Rough figures, taken from calculations and perturbed at random

Task: estimate the approximate HSE06 result for the nearest-neighbour pair of F at a site normally held by O and the W_Hf substitutional defect in HfZrO4 (Pc) (an ordered alloy).
Answer: binding energy (positive if they attract) (F_O(+1) + W_Hf(+2) → F_O–W_Hf(+3)) -0.09 eV

Task: estimate the approximate HSE06 result for S on O's site next to interstitial Ga in monoclinic Ga2O3 (remark: S_O–Ga_i(+3) may not be converged).
Answer: binding energy (positive if they attract) (S_O(0) + Ga_i(+3) → S_O–Ga_i(+3)) 0.48 eV

Task: estimate the approximate HSE06 result for the nearest-neighbour pair of Sn substituting for Hf and Sr at a site normally held by Hf in monoclinic HfO2 (P21/c) (remark: the host may rearrange around Sn_Hf–Sr_Hf(+1); a lower state of Sn_Hf–Sr_Hf(+1) may be missing; the host may rearrange around Sr_Hf(+1)).
Answer: binding energy of the pair in charge state +1 0.57 eV

Task: estimate the approximate HSE06 result for the Ca_Al-Ca_Al pair in α-Al2O3.
Answer: complex binding energy, Ca_Al(0) + Ca_Al(0) → Ca_Al–Ca_Al(0) 1.24 eV